Rough figures, taken from calculations and perturbed at random.

The approximate r²SCAN complex binding energy for (N_O-N_O) (q = +3) formed from N_O (q = +1) + N_O (q = +2) (positive if bound) for N on O's site next to N on O's site in HfO2 (Pca21) is 3.3 eV.
The approximate HSE value of the complex binding energy for n-type limit, E_F = E_c (positive if bound) for the V_B-V_N complex in c-BN (remark: v_B(-3) may not be converged; v_N can rearrange into a lower defect) is about 1.67 eV.
Approximate HSE predicts the complex binding energy for (V_Al-V_O) (q = -3) formed from V_Al (q = -3) + V_O (q = 0) (positive if bound) for the V_Al-V_O complex in α-Al2O3 (remark: the host may rearrange around v_Al–v_O(-3); v_Al can rearrange into a lower defect) to be -0.19 eV.
Based on approximate HSE, the complex binding energy for Fermi level at the host's own trapped hole's level (positive if bound) for the Ge_Ga-O_i complex in beta-Ga2O3 (No. 12) is estimated at -0.68 eV.
Property: complex binding energy for (Mg_Si-K_i) (q = 0) formed from Mg_Si (q = -1) + K_i (q = +1) (positive if bound); system: the Mg_Si-K_i complex in quartz (SiO2) (No. 154); approximate PBE0 value: about 1.9 eV.
Within approximate HSE, the complex binding energy for n-type limit, E_F = E_c (positive if bound) for Al on Ga's site next to Al on Zn's site in InGaZnO4 (P2/m, an ordered alloy) comes to 0.10 eV.
